Rough figures, taken from calculations and perturbed at random.

For the E_seg (relative to bulk Si0.5Ge0.5) of Cl (interstitial) at the boundary between the Si0.5Ge0.5 layer and the underlying Si(110) (areal density 1.19 × 10¹⁴ cm⁻²) (remark: the alloy is an ordered stand-in), approximate HSE06 hybrid DFT yields 0.1 eV.
For a system consisting of a complex of an Al dopant on a Si site and a C-on-Si antisite defect in 3C-SiC (F-43m, No. 216) (remark: Al_Si(0) may not be converged), the approximate HSE06 hybrid DFT pair binding energy (positive if bound) for neutral defects is about 0.14 eV.
The E_m (3D) that approximate HSE06 hybrid DFT assigns to N migration by the interstitial mechanism in MgO (Fm-3m, rock-salt, charge +1, unpaired electrons: 2) is about 2.48 eV.
Estimated charge-state transition level (2+/0) referenced to the VBM for a complex of a N dopant on an O site and a N dopant on an O site in beta-Ga2O3 (C2/m, No. 12) (approximate PBE0): about 2.07 eV.
The approximate r2SCAN meta-GGA value of the diffusional activation energy for the Zr–vacancy pair moving on the Ti sublattice in Ti (P6_3/mmc, No. 194, hcp) is 2.84 eV.
The approximate r2SCAN meta-GGA functional places the E_seg (relative to bulk InP) for Al in place of Ga or In at the interface of In0.5Ga0.5As on InP(001) (1.43×10¹⁴ per cm²) at about -0.09 eV.
Entry for hexagonal V2AlC(0001) on top of orthorhombic Ag3AsS4(010) (remark: this method failed a lab check: a barrier's change between two metals on one substrate): approximate r2SCAN+rVV10 with HSE06 band edges hole barrier height = 0.86 eV.
